Approximate values from a learned model for real and hypothetical materials (not simulated directly)

formula	space group	case	theory	remark	result
tetragonal MoAu	I41md, No. 109	-	ML-r²SCAN	without LO-TO splitting	ω_max(Γ) 218 1/cm
monoclinic K3Au3Ga	C2/m, No. 12	(001)-oriented surface	ML-RPBE	-	ΔE_CO* (RPBE) -0.29 eV
amorphous Pr0.9Be0.1O1.45/GaN	-	-	ML-r2SCAN with hybrid band edges	a learned potential made the glass; this method failed a lab check; 4f levels left out	CBO (Pr0.9Be0.1O1.45 − GaN) 1.51 eV
a-Ge17Si28Te55	-	-	ML-r2SCAN+rVV10	a learned potential made the glass	ΔE_f 0.05 eV per atom